Surrogate-model predictions

We ran estimated HSE06 on the nearest-neighbour configuration of interstitial Co and one Fe atom in place of a host Zn atom in zinc-blende ZnSe (remark: shallow levels aren't counted) and found that its thermodynamic +1/0 level above the valence band is 2.31 eV.
We ran surrogate HSE06 on Fe on Zr's site next to N on O's site in m-ZrO2 (remark: shallow levels aren't counted) and found that its -2/-3 charge-state transition energy above the VBM is 3.75 eV.
When a complex of F substituting for C and O in place of one C atom in 4H-SiC in P63mc is calculated with ML-predicted HSE06, the binding energy (positive if they attract) (Fermi level at mid-gap) is 0.03 eV.
We ran ML-predicted HSE06 on a nearest-neighbor pair of phosphorus at a sulfur site and a magnesium atom occupying a molybdenum site in bulk 2H-MoS2 (remark: shallow levels aren't counted) and found that its depth of the -1/-2 level below the CBM is 0.32 eV.